Within ML-r2SCAN+rVV10, ordered Cd0.25Zn0.75Se in Amm2 is found to have a bulk modulus K of 63 GPa.
FrS2Sb in Pnma was studied in ML-r2SCAN+D4, where its bulk modulus K equals 17.7 GPa.
Within ML-r²SCAN, LaMg2SiSn in I4mm is found to have a bulk modulus K of 60 GPa.
Within ML-r²SCAN, Al2BiTe4 in P4/nnc is found to have a bulk modulus K of 17.6 GPa.